Estimated by a model fitted to DFT

| Formula | Theory | Remark | Work of separation [J/m^2] |
|---|---|---|---|
| Cmcm ZrSi2(021) on Pnma TlAgTe(100) | ML-r2SCAN+rVV10 | this method failed a lab check: work of separation | 0.9 |
| MoC(101̄0) [P6̄m2] on an YSi(111) [Cmcm] substrate | ML-r2SCAN+rVV10 | - | 3.3 |
| ScSi(001) [Cmcm] on a Ca(111) [Fm3̄m] substrate | ML-r2SCAN+rVV10 | - | 1.6 |
| NiAl(110) [Pm3̄m] on a CoGa(110) [Pm3̄m] substrate | ML-r2SCAN+rVV10 | - | 3.9 |